Neural-network predictions:

ML-r2SCAN+rVV10 gives Li6La2Al12Bi2S27 [P-3m1] an estimated band gap with spin-orbit coupling of 1.73 eV.
ML-r2SCAN meta-GGA predicts that NbNiFeGa [I-4m2] has an estimated band gap with spin-orbit coupling of 0.00 eV.
ML-HSE06 hybrid DFT gives K2Mg2Ta4O13 [C2/m] an estimated band gap with spin-orbit coupling of 5.18 eV.
ML-r2SCAN meta-GGA predicts that Y2IrPdGa4 [Amm2] has an estimated band gap with spin-orbit coupling of 0.00 eV.
ML-HSE06 hybrid DFT gives LaYIn2Bi4 [Pm] an estimated band gap with spin-orbit coupling of 0.00 eV.
ML-r2SCAN meta-GGA predicts that Y3TaNb2C6 [C2/m] has an estimated band gap with spin-orbit coupling of 0.00 eV.
ML-HSE06 hybrid DFT predicts that FeMnCl6 [C2/c] has an estimated band gap with spin-orbit coupling of 2.03 eV.
ML-r2SCAN meta-GGA gives Er3Cu4Sn4 [C2/m] (remark: 4f levels left out) an estimated band gap with spin-orbit coupling of 0.00 eV.
ML-HSE06 hybrid DFT gives Sr6Li2Sn4Pb2O19 [P213] an estimated band gap with spin-orbit coupling of 3.05 eV.
ML-r2SCAN meta-GGA gives Ce3Pd6As5 [P63/mmc] an estimated band gap with spin-orbit coupling of 0.00 eV.
ML-HSE06 hybrid DFT gives PdHf3O8 [Cmmm] an estimated band gap with spin-orbit coupling of 2.73 eV.
ML-r2SCAN meta-GGA gives ScAuGe [P-62m] an estimated band gap with spin-orbit coupling of 0.00 eV.
ML-r2SCAN meta-GGA gives Ru2Rh5Ge [Pbam] an estimated band gap with spin-orbit coupling of 0.00 eV.
ML-HSE06 hybrid DFT predicts that BaGaO(BO3) [Pccn] has an estimated band gap with spin-orbit coupling of 5.65 eV.
ML-r2SCAN meta-GGA gives U2RhAl20 [I-42m] an estimated band gap with spin-orbit coupling of 0.00 eV.
ML-HSE06+D3 gives Ba7CaY3Al5O28 [R3] an estimated band gap with spin-orbit coupling of 4.71 eV.